Machine-learned estimates follow: all values approximate what the named method would give, and none is a calculation or measurement. Some random noise has been added.

Next is the 1NN complex of a vacancy left by a missing N atom with the Co interstitial in BN (F-43m) (remark: all defects neutral), where ML-estimated HSE06 puts the pair binding energy at 8.0 eV.
In the case of the nearest-neighbour pair of one Sc atom in an interstitial position and Cd at a site normally held by Ga in GaN (P63mc) (remark: all defects neutral), the pair binding energy from ML-estimated HSE06 is about 3.9 eV.
Note that the ML-estimated HSE06 defect-defect binding energy for the Ru_Ga substitutional defect and S occupying one Sb site side by side in GaSb (F-43m) (remark: all defects neutral) is 0.8 eV.
Density functional theory with ML-estimated HSE06 puts the defect binding energy (pair and separate parts all uncharged, positive means bound) for a pair of adjacent defects in bulk 2H-MoS2 comprising the Zn-on-Mo substitution and La on the Mo sublattice at about 0.9 eV.
Property: pairing energy (isolated neutral defects minus neutral pair, positive if bound); system: the first-neighbour pair formed by Bi at a site normally held by Si and Sr at a site normally held by Si in HfSiO4; ML-estimated HSE06 value: 6.5 eV.
Entry for a single F atom replacing O directly beside Ni at a site normally held by Ga in β-Ga2O3 (remark: all defects neutral): ML-estimated HSE06 pair binding energy = 0.3 eV.
Based on ML-estimated HSE06, the defect-pair binding energy for bulk 2H-WSe2 with one B atom in place of a host W atom sitting right next to Hf occupying one W site (remark: all defects neutral) is estimated at 0.34 eV.
Question: For substitutional As on the O site with a single Ag interstitial as its nearest neighbour in In2O3 (Ia-3) (remark: all defects neutral), what is the defect-defect binding energy in ML-estimated HSE06? Answer: 1.73 eV.
If ML-estimated HSE06 is used for monolayer MoTe2 with an added Au atom on top of the layer sitting right next to the Cr adatom, the resulting pairing energy (isolated neutral defects minus neutral pair, positive if bound) is 0.4 eV.
Result for the defect formed when a vacant Te site captures Zr at an interstitial site in zinc-blende ZnTe, ML-estimated HSE06 level, pair binding strength (energy by which the neutral pair lies below its separate neutral constituents): 2.1 eV.
We consider one Al atom adsorbed on the sheet and As on the S sublattice in adjacent positions in the monolayer WS2 lattice (remark: all defects neutral), for which the ML-estimated HSE06 defect-defect binding energy is 2.34 eV.
Using ML-estimated HSE06, we find that the neutral binding energy (referenced to the two isolated neutral defects, positive if pairing is favoured) for a single Mg atom replacing Mo next to a single Na adatom in monolayer MoS2 is 2.2 eV.
Next is the nearest-neighbour configuration of interstitial Fe and the Bi-on-N substitution in BN (P63/mmc), where ML-estimated HSE06 puts the binding energy (energy released when two neutral defects form a neutral pair) at 1.4 eV.
At the ML-estimated HSE06 level, the defect-pair binding energy (all species neutral, positive for attraction) for Cr occupying one W site next to P at a site normally held by Se in monolayer WSe2 is 0.8 eV.
The ML-estimated HSE06 number for the neutral complex binding energy of the nearest-neighbour configuration of one Zr atom in place of a host Mo atom and interstitial Co in bulk 2H-MoS2 is 1.5 eV.
If ML-estimated HSE06 is used for wurtzite AlN containing interstitial Na and the In_Al substitutional defect as nearest neighbours, the resulting defect-pair binding energy (all species neutral, positive for attraction) is 1.0 eV.
Based on ML-estimated HSE06, the pairwise binding energy for La at a site normally held by In immediately neighbouring a single S atom replacing O in bixbyite In2O3 (remark: all defects neutral) is estimated at 0.1 eV.
Turning to a complex of La on the Mo sublattice and one N atom in an interstitial position at nearest-neighbour separation in bulk 2H-MoS2, the ML-estimated HSE06 neutral-pair binding energy (positive when the pair is more stable than its separate neutral parts) amounts to 2.21 eV.
